ML-r2SCAN+rVV10 gives Ba5Sb2O2 [Ima2, No. 46] an electron effective mass along c of 0.56 m_0. ML-r2SCAN+rVV10 predicts that Zn3Se2S [Cmc2_1, No. 36] has a glass limit of κ_lat of 0.703 W/m·K. ML-r2SCAN+U and HSE06 predicts that K2CoF6 [P2/m, No. 10] has an infrared intensity IIR of the strongest IR-active phonon of 435 km/mol. ML-r2SCAN and HSE06 predicts that Ca2YRuO6 [Pc, No. 7] has a maximum squared thickness-shear coupling factor of 1.7 %. ML-r2SCAN predicts that Ca11Ta2As2S13 [P2_1, No. 4] has a shear sound velocity of 3.17 km s⁻¹. ML-r2SCAN gives Mg2ZnGeAs [C2/m, No. 12] a reflectivity (650 nm) of 41.1 %. ML-r2SCAN+rVV10 predicts that NaH4At [Immm, No. 71] has a density ρ of 3.40 g/cm3. ML-r2SCAN + spin-orbit coupling predicts that Na2IrAgBr6 [Fm-3m, No. 225] has a conduction-band spin-splitting coefficient α of 0.0000 eV Å. an ML model of an independent-particle absorption spectrum (r2SCAN+rVV10, shifted to G0W0's gap) predicts that MgZn2CdS4 [I-42m] has a refractive index n (λ = 589 nm) of 2.29. ML-r2SCAN gives Ca3Pd2Nb [Cmmm] a mean sound velocity vm of 2.47 km s⁻¹. ML-r2SCAN predicts that La3PdSn3Ge2 [P-62m, No. 189] has a B/G of 3.64. ML-r2SCAN+rVV10 predicts that CuSbBr [R-3m, No. 166] has a volume of 27.0 Å³ per atom.